Surrogate-model predictions

orthorhombic CsO(010) covered by orthorhombic NiB(111) by ML-r2SCAN+rVV10 (remark: this method failed a lab check: work of separation) => separation work 0.7 J/m2
cubic HoHg(100) covered by orthorhombic SrSn(001) by ML-r2SCAN+rVV10 => separation work 1.6 J/m2
rhombohedral KNdS2(10-11) covered by hexagonal Er(0001) by ML-r2SCAN+rVV10 (remark: this method failed a lab check: work of separation) => separation work 1.2 J/m2
Cmc21 Sr2Nb2O7(010) on Pm-3m BaSnO3(110) by ML-r2SCAN+rVV10 => separation work 1.2 J/m2
Sr(111) on SrMoO3(110) by ML-r2SCAN+rVV10 (remark: this method has passed no lab check, and failed one on pairs that react) => ideal work of separation (W_sep) 1.5 J/m2
cubic Cu3Au(110) covered by hexagonal Sm(0001) by ML-r2SCAN+rVV10 => separation work 3.2 J/m2
cubic Au(100) covered by monoclinic Ni3Sn4(001) by ML-r2SCAN+rVV10 => separation work 2.4 J/m2
P-3m1 SrMg2Bi2(0001) on R3m MoS2(0001) by ML-r2SCAN+rVV10 => separation work 0.4 J/m2
hexagonal Sm(0001) covered by orthorhombic Ru5Si3(110) by ML-r2SCAN+rVV10 => separation work 4 J/m2
orthorhombic SrSnO3(010) covered by tetragonal AgIn5Se8(001) by ML-r2SCAN+rVV10 => separation work 0.6 J/m2
C2/m NbAs2(001) on Pm-3m ZrIr3(110) by ML-r2SCAN+rVV10 => separation work 4.4 J/m2
Fd-3m LiGa(100) on R-3c Zr3O(11-23) by ML-r2SCAN+rVV10 => separation work 2.6 J/m2
Fm-3m HfB12(111) on P63/m AcCl3(10-10) by ML-r2SCAN+rVV10 (remark: this method failed a lab check: work of separation) => separation work 0.5 J/m2
P4/nmm PbClF(001) on P63/mmc InGaO3(11-20) by ML-r2SCAN+rVV10 => separation work 0.9 J/m2
orthorhombic ZrGe2(010) covered by cubic SrPd2(110) by ML-r2SCAN+rVV10 => separation work 2.7 J/m2
P63/mmc Ta2GaC(0001) on Fd-3m YIr2(110) by ML-r2SCAN+rVV10 => separation work 5.3 J/m2